Neural-network predictions for materials that may not exist (not calculations).

With ML-r2SCAN+rVV10, we obtain for HgS (space group Pmmn) (at 300 K) a κ_lat without phonon-isotope scattering of 0.82 W/mK.
With ML-HSE06, we obtain for Na₂Ca₆CdGeSb₄ (space group P2₁, No. 4) an estimated band gap of 1.17 eV.
Calculations on a tetragonal molybdenum disilicide (101) contact to hexagonal aluminum nitride (101̄0) with ML-r2SCAN+rVV10 with HSE06 band edges (remark: this method failed a lab check) yield a ΦBn of 2.51 eV.
With ML-r2SCAN+rVV10, we obtain for the hexagonal ruthenium (101̄1)/antifluorite potassium telluride (111) interface (remark: this method failed a lab check) a W_sep of 0.91 J/m^2.
With ML-r2SCAN, we obtain for Co₃W/a-Al₂O₃ (remark: a learned potential made the glass) an unrelaxed W_sep of 1.82 J/m^2.
Calculations on Sr₂CdSi₂O₇ (space group P4̄2₁m, No. 113) with ML-r2SCAN yield a hole effective mass mh* of 3.5 m0.
Calculations on a neutral Pd vacancy in Pd5CaP (space group P4/mmm) (Pd-rich) with ML-r2SCAN yield a formation energy E_f of 1.07 eV.
Calculations on Tm₂Pd₃Ge₅ (space group Ibam, No. 72) with ML-r2SCAN (remark: 4f levels left out) yield an estimated band gap of 0.00 eV.
With ML-r2SCAN, we obtain for amorphous Cu-Fe-B (16 at.% Fe and 11 at.% B, balance Cu) (remark: a learned potential made the glass) a density (d) of 8.36 g cm⁻³.
Calculations on CaMg7Sc2Ge14Au48 (space group C2/m) with ML-r2SCAN yield an estimated band gap of 0.00 eV.
With ML-r2SCAN+rVV10, we obtain for the hexagonal zinc oxide (112̄0)/monoclinic Ni₃Sn₄ (100) interface, coincidence cell 4 (remark: this method failed a lab check) a W_sep of 1.78 J/m^2.
Calculations on a substitutional aluminum impurity at the magnesium site in MgSe (magnesium selenide) (space group P6₃/mmc, No. 194) with an ML model of the study of a defect (r2SCAN+rVV10, against HSE06's band edges, with one trapped carrier's self-interaction removed) (remark: further charges may be stable) yield a defect formation energy for a midgap Fermi level, minimized over the allowed atomic chemical potentials of 0.18 eV.